Machine-learning estimates, not calculations

* cubic holmium monosulfide (100) on tetragonal tetrapalladium sulfide (110): surrogate r2SCAN+rVV10 ideal work of separation 2.54 J m⁻²
* cubic molybdenum(110) on monoclinic neodymium niobate (010): surrogate r2SCAN+rVV10 (remark: this method failed a lab check: work of separation) ideal work of separation 1.65 J m⁻²
* P-3m1 Ta2C(01-11) on Ia-3 Gd2O3(110): surrogate r2SCAN+rVV10 (remark: this method failed a lab check: work of separation) ideal work of separation 2.42 J m⁻²
* rhombohedral calcium stannate (10-14) on tetragonal PZT 50/50 (110) [perovskite (100)]: surrogate r2SCAN+rVV10 ideal work of separation 1.59 J m⁻²
* tetragonal CuAu(110) on cubic zirconium carbide (100): surrogate r2SCAN+rVV10 ideal work of separation 2.07 J m⁻²
* cubic iron(110) on monoclinic lutetium tantalate (010): surrogate r2SCAN+rVV10 (remark: this method failed a lab check: work of separation) ideal work of separation 1.07 J m⁻²
* tetragonal indium bismuthide (001) on cubic lithium(100): surrogate r2SCAN+rVV10 ideal work of separation 1.25 J m⁻²
* palladium(111) on top of gallium nitride (11−20): surrogate r2SCAN+rVV10 (remark: this method failed its lab check) ideal work of separation 2.26 J m⁻²
* Im-3m V(110) on P63/mmc Mg(0001): surrogate r2SCAN+rVV10 ideal work of separation 2.61 J m⁻²
* Ce(001) on Sc-ended ScB2(0001) (aluminium diboride structure): surrogate r2SCAN+rVV10 (remark: this method has passed no lab check, and failed one on pairs that react) ideal work of separation 2.06 J m⁻²
* Pm-3m Sc3InN(100) on I41/amd Mo2N(001): surrogate r2SCAN+rVV10 ideal work of separation 4.42 J m⁻²
* Cmcm YGe3(010) on Pm-3m TmAu(100): surrogate r2SCAN+rVV10 ideal work of separation 3.16 J m⁻²
* cubic Co2MnGa(110) on orthorhombic antimony selenide (101): surrogate r2SCAN+rVV10 (remark: this method failed a lab check: work of separation) ideal work of separation 1.77 J m⁻²
* cubic dititanium carbide (100) on tetragonal Cu2ZnGeTe4(001): surrogate r2SCAN+rVV10 (remark: this method failed a lab check: work of separation) ideal work of separation 2.28 J m⁻²
* P-62m TaN(11-20) on Fm-3m ErSb(100): surrogate r2SCAN+rVV10 ideal work of separation 1.35 J m⁻²
* zirconium(0001) on top of tantalum carbide (110): surrogate r2SCAN+rVV10 (remark: this method has passed no lab check, and failed one on pairs that react) ideal work of separation 5.36 J m⁻²